# Predictions of a model fitted to DFT (not first-principles results)

Calculations on the Mg27SeS26 (110) surface (F-43m) with ML-DFT-r2SCAN yield a VBM depth below vacuum of 6.5 eV. With ML-r²SCAN+rVV10, we obtain for the (010) surface of CaZn2Se2S (Cmc21) a VBM depth below vacuum of 5.9 eV. With ML-DFT-r2SCAN, we obtain for the AgGeSbO5 (312) surface (C2/c) a VBM depth below vacuum of 6.2 eV. Calculations on the Ca2ZrAs4O14 (101) surface (I4/mmm) with ML-DFT-r2SCAN yield a VBM depth below vacuum of 6.9 eV. With ML-DFT-r2SCAN, we obtain for the (001) surface of TiO2 (Pbca) a VBM depth below vacuum of 7.8 eV. Calculations on the (100) surface of CsSr4YAs4 (Pmn21) with ML-DFT-r2SCAN yield a VBM depth below vacuum of 2.7 eV. Calculations on the (11-20) surface of HgCdSSe (R3m) with ML-r²SCAN+rVV10 yield a VBM depth below vacuum of 5.8 eV. With ML-DFT-r2SCAN, we obtain for the V4SiSe4S4 (110) surface (F-43m) a VBM depth below vacuum of 5.3 eV. Calculations on the Cd3TeS2 (010) surface (Cc) with ML-r²SCAN+rVV10 yield a VBM depth below vacuum of 5.9 eV. Calculations on the BaPd(SO3)2 (100) surface (C2/c) with ML-DFT-r2SCAN yield a VBM depth below vacuum of 6.0 eV. With ML-DFT-r2SCAN, we obtain for the Lu2Zn6Sn2O6S7 (11-20) surface (P3m1) a VBM depth below vacuum of 5.9 eV. Calculations on the W6PoSe5S6 (100) surface (P-1) with ML-r²SCAN+rVV10 yield a VBM depth below vacuum of 5.0 eV. Calculations on the (201) surface of NiP2O7 (C2) with ML-r²SCAN+U+rVV10 yield a VBM depth below vacuum of 8.5 eV. With ML-DFT-r2SCAN, we obtain for the (010) surface of Cs4In4Si4O15 (P1) a VBM depth below vacuum of 4.1 eV. Calculations on the Mg2SSiN4 (012) surface (Pc) with ML-r²SCAN+rVV10 yield a VBM depth below vacuum of 4.9 eV. Calculations on the Ag2CaSnO4 (111) surface (C2/m) with ML-DFT-r2SCAN yield a VBM depth below vacuum of 5.1 eV.